Surrogate-model predictions

Crystal; Symmetry; System; Method; Remark; Result
wurtzite GaN; -; Sb_Ga-Ta_Ga; ML-predicted hybrid DFT (HSE06); -; Eb for (Sb_Ga–Ta_Ga)^2+ formed from Sb_Ga^2+ + Ta_Ga^0 (energy cost of separating the pair) 0.29 eV
h-BN; P63/mmc, no. 194; As_B-K_i; ML-hybrid DFT (HSE06); -; Eb for EF at the CBM (energy cost of separating the pair) 3 eV
alpha-quartz GeO2; P3121; Sn on Ge's site next to interstitial K; estimated hybrid DFT (HSE06); -; Eb for (Sn_Ge–K_i)^+ formed from Sn_Ge^0 + K_i^+ (energy cost of separating the pair) 0.1 eV
m-HfO2; -; Mg_Hf-Na_Hf; estimated hybrid DFT (HSE06); shallow levels aren't counted; acceptor ionization energy (0/-) 0.86 eV
4H-SiC; -; Cu hopping between interstitial positions, net charge 0; surrogate DFT (r2SCAN); -; migration barrier 1.14 eV
GaSb-I; -; F_Sb-Ga_Sb; surrogate hybrid DFT (HSE06); shallow levels aren't counted; transition level ε(0/2-) measured from the VBM 0.6 eV
MgO; Fm-3m; interstitial Be next to interstitial H; ML-hybrid DFT (HSE06); -; Eb for (Be_i–H_i)^3+ formed from Be_i^2+ + H_i^+ (energy cost of separating the pair) -0.59 eV
2H-WSe2; -; Na_W-Ni_i; surrogate hybrid DFT (HSE06); shallow levels aren't counted; acceptor ionization energy (0/-) 0.41 eV
anatase TiO2; I41/amd; S on O's site next to interstitial Li; estimated hybrid DFT (HSE06); -; Eb for (S_O–Li_i)^3+ formed from S_O^2+ + Li_i^+ (energy cost of separating the pair) -0.09 eV
zincblende GaAs; -; S hopping between interstitial positions, singly positive; ML-estimated hybrid DFT (HSE06); -; migration barrier 1.15 eV
monoclinic ZrO2; -; Ba_Zr-Cr_i; estimated hybrid DFT (HSE06); shallow levels aren't counted; donor ionization energy (+/0) 2.8 eV
alpha-Al2O3; R-3c, no. 167; Cd_Al-Zn_Al; surrogate hybrid DFT (HSE06); shallow levels aren't counted; transition level ε(+/0) measured from the VBM 0.52 eV